{"formula": "HfRhZnGa", "sg": "F-43m", "xc": "ML-r2SCAN", "resistivity times mean free path [×10⁻¹⁶ Ω m²]": 24.9}
{"formula": "ScTaSn", "sg": "P4/nmm", "xc": "ML-r2SCAN", "resistivity times mean free path along worst axis [×10⁻¹⁶ Ω m²]": 36.6}
{"formula": "Sr3La3N5", "sg": "P-1", "xc": "ML-r2SCAN", "estimated least direct gap [eV]": 0.66}
{"formula": "CsGd2Li3Te5", "sg": "Cmcm", "xc": "ML-r²SCAN+rVV10 shifted to the HSE06 gap", "efficiency of an ideal solar cell 0.5 μm thick by direct absorption [%]": 15.1}
{"formula": "Zr2Zn2Al7", "sg": "C2/m", "xc": "ML-r2SCAN", "density [g/cm³]": 4.42}
{"formula": "W2C (111)/Cu3Al (100) junction", "xc": "ML-r²SCAN+rVV10", "contact potential [eV]": -0.60}
{"formula": "Ti6PrSn", "sg": "Pmm2", "xc": "ML-r2SCAN", "cohesive energy [eV/atom]": 4.54}
{"formula": "La5Ga9SbIr6Au2", "sg": "C2/m", "xc": "ML-r2SCAN", "highest plasma frequency [eV]": 3.83}
{"formula": "Co4Zn3Ge", "sg": "P2_1/m", "xc": "ML-r2SCAN", "Debye temperature [K]": 420}
{"formula": "Mg3In10Pd5Ru2", "sg": "P4/mmm", "xc": "ML-r2SCAN", "elastic constant (C33) [GPa]": 129}
{"formula": "BaAg2SiSe2Te2", "sg": "Pc", "xc": "ML-r²SCAN+rVV10 and r²SCAN", "size of hydrostatic d [pC/N]": 3.20}
{"formula": "YAu2Ga3", "sg": "P6/mmm", "xc": "ML-r2SCAN", "hydrostatic bulk modulus [GPa]": 104}
{"formula": "Ba8Co2In", "sg": "Imm2", "xc": "ML-r2SCAN", "interband ε2 (2 eV)": 14.1}
{"formula": "LiV2O5", "sg": "Cmcm", "xc": "ML-r2SCAN", "log moment slope with log volume": 0.28}
{"formula": "C12H11N3O2", "sg": "P-1", "xc": "ML-r²SCAN with spin–orbit coupling", "valence spin splitting coefficient α [eV Å]": 0.0000}
{"formula": "Sr2Rh2Ge", "sg": "C2/c", "xc": "ML-r2SCAN", "interband ε2 (1.5 eV)": 19.3}